# A fitted model's guesses for real and hypothetical materials

Task: estimate the ML-r2SCAN result for In1 La6 O18 Sr6 Y1 in R-3 (remark: without LO-TO splitting).
Answer: highest optical phonon frequency at Γ 568 cm⁻¹

Q: What does ML-r²SCAN+rVV10 give for Ca1 I2 N2 Zn3 in Pbca (temperature: 300)?
A: The average lattice thermal conductivity κL at room temperature without isotope scattering (Boltzmann transport equation, r2SCAN) is 0.84 W/m-K.